Output of a DFT surrogate for real and hypothetical materials (not calculations)

According to ML-r2SCAN+rVV10, Ba2FeSbSe5 in P-1 (at 300 K) has a percentage of κ<sub>lat</sub> carried by phonon coherences of 17.
According to ML-r2SCAN+rVV10 and r2SCAN, Zn<sub>2</sub>CdMgS<sub>4</sub> in I-42m has a band strength A of the most intense IR absorption of 825 km/mol.
At the ML-r2SCAN+U+rVV10 level, Cs<sub>3</sub>Mn<sub>2</sub>H<sub>2</sub>Pb<sub>2</sub>Br<sub>6</sub>Cl<sub>9</sub> in P-3 shows a m*<sub>DOS</sub>,h of 1.9 m₀.
At the ML-r²SCAN level, Fe<sub>4</sub>Zr<sub>3</sub>Mg in I4/mmm shows a magnetization of 0.39 T.
According to ML-r2SCAN+rVV10, Na3Tl5Cl12 in P21/c has a density of states effective mass for electrons of 3 m₀.
According to ML-r²SCAN, Al<sub>2</sub>Ag<sub>4</sub>MgCa in R-3m has an interband imaginary permittivity ε″ at 2 eV of 9.
At the ML-r²SCAN level, Ir<sub>3</sub>RhLa<sub>6</sub> in P2<sub>1</sub>/m shows a reflectivity (633 nm) of 47 %.
According to ML-r²SCAN, SnPd<sub>4</sub>Sr<sub>2</sub>As<sub>3</sub> in P3m1 has a volume-normalised absorption cross-section of a small spherical particle in water over 700–1350 nm of 6.2 μm²/μm³.
According to ML-r2SCAN+rVV10, Ga<sub>2</sub>PdLa<sub>6</sub> in P-62m has a mass per unit volume of 6.8 g cm⁻³.
According to ML-r²SCAN, GaBiS<sub>3</sub> in P6<sub>1</sub> has a lattice vibrational free energy at 600 K of -155 meV/atom.
According to ML-r²SCAN, AlV<sub>4</sub>SbC<sub>2</sub> in P-6m2 has a T<sub>vis</sub> of a 10 nm film of 26 %.
At the ML-r2SCAN+rVV10 level, SeO<sub>2</sub> (100) [P4<sub>2</sub>/mbc] with a Cu<sub>2</sub>ZnGeTe<sub>4</sub> (001) [I-4] overlayer shows a dipole-induced potential shift at the interface of -0.4 eV.